| Crystal | Symmetry | System | Functional | Remark | Result |
|---|---|---|---|---|---|
| Fm-3m ErAs(100) on P-3m1 CaZn2As2(0001) | - | - | ML-r2SCAN+rVV10 | this method failed a lab check | W_sep 1.02 J/m² |
| Au(001) in contact with AlN(11−20) | - | - | ML-r2SCAN+rVV10 with HSE06 band edges | - | n-type Schottky barrier 3.32 eV |
| PuMoB₄ | No. 55 | (120) face | an ML model of the study of adsorption in HSE06 (starting from r2SCAN's structures) | - | hybrid-DFT (HSE06) adsorption energy for *O -1.95 eV |
| NaLuGeO₄ | No. 150 | - | ML-r2SCAN+D4 | - | static ε_r 10.0 |
| Pb(NH₃)₂Br₂ | No. 12 | - | ML-r2SCAN+rVV10 | - | E_f -0.59 eV atom⁻¹ |
| RuAl(110) on B-ended ZrB2(0001) (aluminium diboride structure) | - | - | ML-r2SCAN+rVV10 | this method failed a lab check | W_sep 5.10 J/m² |
| Zr5As3O | P63/mcm | - | ML-HSE06 | - | predicted bandgap 0.00 eV |
| Ag(100)/InSe monolayer contact | - | - | ML-r2SCAN+rVV10 with HSE06 band edges | this method failed a lab check | n-type Schottky barrier 0.12 eV |
| H-terminated diamond(111)–NbRh₃ interface | - | - | ML-r2SCAN with HSE06 band edges | this method failed a lab check | n-type Schottky barrier 4.41 eV |
| La₀.₅Bi₀.₅ScO₃–SrZrO₃ heterointerface on a (001) K₀.₅Na₀.₅Ta₀.₂₅Nb₀.₇₅O₃ substrate | - | - | an ML model of a dielectric-dependent hybrid + SOC | this method failed a lab check | barrier height for electrons going from La₀.₅Bi₀.₅ScO₃ to SrZrO₃ 0.79 eV |
| Ti₂Mn₂Zn₆CoIr₂ | No. 119 | - | ML-r2SCAN | - | bulk elastic modulus 145 GPa |
| NiPdZnGa | No. 216 | (100) face | ML-r2SCAN | - | r²SCAN adsorption energy of CO -1.33 eV |
| CdFe₂S₄ | No. 82 | - | ML-r2SCAN, quasi-harmonic to first order | - | direction-averaged linear expansion coefficient α_L(300 K) computed with the r2SCAN functional 6.6 ppm/K |
| Ni(111) in contact with Ga-terminated Ti₂GaC(0001) | - | - | ML-r2SCAN+rVV10 | this method failed a lab check | W_sep 3.97 J/m² |
| Tl₂YScTe₄ | No. 121 | - | ML-HSEsol | - | high-frequency dielectric constant 8.7 |
| RbGa₄ | No. 139 | (100) face | ML-r2SCAN | - | E_vac − E_F 3.22 eV |